Estimated by a model fitted to DFT

* ZrSi2(021)/Ga(111): estimated r2SCAN+rVV10 work of separation 1.78 J/m²
* tetragonal GeO2(110)/Ba2In2O5(100): estimated r2SCAN+rVV10 work of separation 2.19 J/m²
* KTbS2(10-14)/BaMg2As2(0001): estimated r2SCAN+rVV10 work of separation 0.83 J/m²
* Pnma Ru4Si3(001) on Fm-3m YB12(100): estimated r2SCAN+rVV10 work of separation 3.85 J/m²
* Pm-3m MgPd(100) on P-3m1 Ta2C(01-11): estimated r2SCAN+rVV10 work of separation 3.37 J/m²
* Ag2O3(110)/Se(10-10): estimated r2SCAN+rVV10 work of separation 1.51 J/m²
* hexagonal NbN(10-10)/Mo2N(101): estimated r2SCAN+rVV10 work of separation 3.35 J/m²
* R32 Ni3S2(10-11) on Pm-3m SrTiO3(100): estimated r2SCAN+rVV10 (remark: this method failed a lab check: work of separation) work of separation 1.2 J/m²
* Pnma Cr3C2(001) on P42/nmc HfO2(001): estimated r2SCAN+rVV10 (remark: this method failed a lab check: work of separation) work of separation 2.04 J/m²
* P63/mmc Pr(0001) on Pm-3m Pd3Sn(111): estimated r2SCAN+rVV10 work of separation 2.94 J/m²
* CoGa(110)/Ti(10-11): estimated r2SCAN+rVV10 work of separation 4.13 J/m²
* V(100)/TaS3(10-1): estimated r2SCAN+rVV10 work of separation 3.43 J/m²